According to ML-r2SCAN+rVV10, As<sub>3</sub>SCl<sub>3</sub>O<sub>2</sub> (space group P1, No. 1) (300 K) has a median phonon group velocity (heat-carrying modes) of 1.6 km s⁻¹. At the ML-r2SCAN+rVV10 level, SrAu<sub>2</sub>BaSe<sub>4</sub> (space group I222, No. 23) (300 K) shows a median lifetime of heat-carrying phonons of 5 ps. At the ML-r²SCAN level, Ca8ZnIn6Cu2 (space group P4/mmm) shows a reflectance at 550 nm of 58 %. According to ML-r2SCAN+rVV10 shifted to the HSE06 gap, Cs<sub>2</sub>KRbI<sub>4</sub> (space group P2/m, No. 10) has an α at 589 nm (direct transitions only) of 0 per μm. According to ML-r²SCAN, In<sub>2</sub>SrCa<sub>2</sub>O<sub>6</sub> (space group I4/mmm, No. 139) has an estimated derivative of the smallest direct gap with respect to ln V of -3.4 eV. According to ML-r²SCAN, PdMn (space group P4/mmm, No. 123) has a lightness (L*) of 84. At the ML-r2SCAN+rVV10 level, the Si(111) [Fd-3m]/ZnS(111)A [F-43m] interface, coincidence cell 3 shows a potential step due to the interface dipole of 0.1 eV. At the ML-r2SCAN+rVV10 level, the BPO<sub>4</sub>(100) [I-4]/AgAlSe<sub>2</sub>(101) [I-42d] interface shows a smallest cross-interface atomic separation of 1.9 Å. According to ML-HSE, Ba2ZrSe4 (space group R-3m) has an estimated direct gap E<sub>g</sub>,dir with spin-orbit coupling included of 1.0 eV. According to ML-r2SCAN+D4, Ge<sub>2</sub>Y (space group Im-3m, No. 229) has an electronic DOS g(E<sub>F</sub>) of 0.44 per eV per atom. At the ML-r2SCAN+rVV10 level, Zn<sub>4</sub>TlAlMg<sub>3</sub>Te<sub>10</sub> (space group P-1, No. 2) (300 K) shows a tunnelling contribution as a percentage of thermal conductivity of 8. According to ML-r2SCAN+rVV10, the Ni(001)/Al-ended Ti<sub>2</sub>AlC(0001) interface has a vertical distance across the interface of 1.8 Å. At the ML-r2SCAN+rVV10 level, BaCuSnAs2 (space group I-42m) shows an electronic DOS g(E<sub>F</sub>) of 0.36 per eV per atom. According to ML-r²SCAN, Au<sub>4</sub>Pd<sub>9</sub>Al<sub>6</sub>Y<sub>2</sub> (space group P4/m, No. 83) has a Fermi-surface rms average of v<sub>F</sub> of 5.4 ×10⁵ m/s. According to ML-r2SCAN+rVV10, a Va<sub>Bi</sub><sup>0</sup> center in Bi<sub>2</sub>CaTe<sub>4</sub> (space group R-3m, No. 166) has a ΔM<sub>tot</sub> per vacancy of 0.01 Bohr magnetons. According to ML-r²SCAN, CoPd3 (space group Pm-3m) has a real part of the dielectric function at 633 nm of -14.